# Surrogate-model predictions for known or invented materials (not simulated directly)

Formula; Space group; Method; G [GPa]
MgPd5; I-42m, No. 121; ML-r²SCAN; 48.8
Mg2CdSb2; P42/nmc, No. 137; ML-r2SCAN+rVV10; 17.8
Mg3Mn3V4O16; R32, No. 155; ML-r2SCAN+U; 49
SrCu3Si; P4/nmm; ML-r²SCAN; 32.9
InGaSi2P6; P-1, No. 2; ML-r2SCAN+rVV10; 45.9
CaNbB4; P6/mmm, No. 191; ML-r²SCAN; 188
CaMn2Al10; Cmcm, No. 63; ML-r²SCAN; 60
Li2Os4O11; Pmmn, No. 59; ML-r²SCAN; 92